Neural-network predictions for possibly hypothetical materials (not first-principles results).

When MgSeS₃ in P6₃ is calculated with ML-r2SCAN+rVV10, the static dielectric constant κ is 8.5.
We ran ML-DFT (r2SCAN) on NiSc₂GeO₆ in R3 and found that its static dielectric constant κ is 14.7.
When the calcium copper fluoride CaCu₂F₆ in C2/m is calculated with ML-DFT (r2SCAN), the static dielectric constant κ is 6.49.
We ran ML-DFT (r2SCAN) on AgAlGeSe₄ in I4̄ and found that its static dielectric constant κ is 9.3.